This document contains no calculations or measurements, only machine-learned estimates of what each named method would give. Some random noise has been added.

With ML-HSE06, the binding energy for an extra N atom between lattice sites adjacent to Fe on the Ce sublattice in fluorite CeO2 (remark: all defects neutral) is 2.7 eV.
The ML-HSE06 number for the binding energy (cost of moving the two defects far apart, all species neutral) of TiO2 (I41/amd) containing Se at a site normally held by O and Y substituting for Ti as nearest neighbours is about 0.44 eV.
Note on H at an interstitial site directly beside the S_i defect in zinc-blende GaSb: binding energy (energy released when two neutral defects form a neutral pair) with ML-HSE06 is 1.2 eV.
The short answer is that the ML-HSE06 neutral binding energy (referenced to the two isolated neutral defects, positive if pairing is favoured) for a pair of adjacent defects in BAs (F-43m) comprising the C_i defect and the Ca-on-B substitution is 1.7 eV.
In ML-HSE06, the binding energy (energy released when two neutral defects form a neutral pair) associated with O substituting for Se directly beside Ge occupying one W site in monolayer WSe2 is about 0.2 eV.
The ML-HSE06 value of the complex binding energy (sum of the two neutral formation energies minus that of the neutral pair) for a defect pair in hafnon, HfSiO4 with interstitial Ta next to interstitial Pt is about 2.6 eV.
Going by ML-HSE06, the neutral-pair binding energy for the first-neighbour pair formed by Bi substituting for C and one H atom in place of a host C atom in 4H-SiC should be 3.38 eV.
System: Au substituting for Te in the first coordination shell of an added Sc atom on top of the layer in monolayer MoTe2; functional: ML-HSE06; neutral complex binding energy: 1.59 eV.
If you need the defect-pair binding energy for ZnS (F-43m) in which the V_Zn defect has captured one Cr atom in an interstitial position (remark: all defects neutral), ML-HSE06 gives about 5.9 eV.
We report the ML-HSE06 neutral-state binding energy for the 1NN complex of the Mg_N substitutional defect with As occupying one O site in orthorhombic Si2N2O as about 1.9 eV.
